1L ZrNCl/In(001) interface by ML-r2SCAN+rVV10 → unrelaxed W_sep 0.3 J/m^2
amorphous Te28Ga16S56 by ML-r2SCAN+rVV10 (remark: a learned potential made the glass) → mass density 3.9 g cm⁻³
Sr2H18C13N2O2 (Cmcm) by ML-r2SCAN+rVV10 → bulk modulus B 24 GPa
a-Co0.65Al0.3Fe0.05 by ML-r2SCAN (remark: a learned potential made the glass; the modulus is about 15% above a fully relaxed glass's) → Young's modulus (Y) 156 GPa